Estimates for ideal, clean interfaces

Calculations on hexagonal Pd2Ge(11-21)/cubic Cu3Au(100) with ML-estimated r²SCAN+rVV10 yield a work of separation W_sep of 2.95 J/m².
Calculations on monoclinic Ti8Se3(20-1)/fcc copper(111) with ML-estimated r²SCAN+rVV10 yield a work of separation W_sep of 3.56 J/m².
With ML-estimated r²SCAN+rVV10, we obtain for cubic indium phosphide (111)A/antifluorite beryllium carbide (111) a work of separation W_sep of 0.59 J/m².
Calculations on cubic SrHg(100)/cubic zinc gallate (100) with ML-estimated r²SCAN+rVV10 (remark: this method failed a lab check: work of separation) yield a work of separation W_sep of 2.65 J/m².
Calculations on orthorhombic CaAg(001)/cubic HfRu(110) with ML-estimated r²SCAN+rVV10 yield a work of separation W_sep of 2.31 J/m².
With ML-estimated r²SCAN+rVV10, we obtain for hexagonal tungsten carbide (11-20)/cubic lead sulfide (100) (remark: this method failed a lab check: work of separation) a work of separation W_sep of 2.14 J/m².
With ML-estimated r²SCAN+rVV10, we obtain for tetragonal niobium arsenide (101)/trigonal MgO2H2(0001) (remark: this method failed a lab check: work of separation) a work of separation W_sep of 0.37 J/m².
Calculations on hexagonal tungsten carbide (11-20)/tetragonal yttrium disilicide (103) with ML-estimated r²SCAN+rVV10 yield a work of separation W_sep of 3.21 J/m².
Calculations on orthorhombic zinc orthostannate (010) [spinel (110)]/orthorhombic silver selenate (011) with ML-estimated r²SCAN+rVV10 yield a work of separation W_sep of 1.25 J/m².
With ML-estimated r²SCAN+rVV10, we obtain for hcp erbium(10-11)/body-centered cubic niobium(110) a work of separation W_sep of 3.1 J/m².
With ML-estimated r²SCAN+rVV10, we obtain for chalcopyrite-type CuPN2(101)/tetragonal bismuth oxyiodide (001) a work of separation W_sep of 0.42 J/m².
Calculations on trigonal hafnium diselenide (0001)/cubic aluminum phosphide (111)A with ML-estimated r²SCAN+rVV10 yield a work of separation W_sep of 0.52 J/m².
Calculations on ε-Ni3N(10-11)/orthorhombic IrGe(011) with ML-estimated r²SCAN+rVV10 yield a work of separation W_sep of 3.75 J/m².
Calculations on hexagonal NbAu2(10-11)/face-centered cubic gold(110) with ML-estimated r²SCAN+rVV10 yield a work of separation W_sep of 2.7 J/m².
With ML-estimated r²SCAN+rVV10, we obtain for tantalum nitride (10-11) (P-62m)/cubic hafnium dodecaboride (110) a work of separation W_sep of 3.92 J/m².
Calculations on bct indium(110)/cubic potassium zinc fluoride (100) with ML-estimated r²SCAN+rVV10 (remark: this method failed a lab check: work of separation) yield a work of separation W_sep of 0.47 J/m².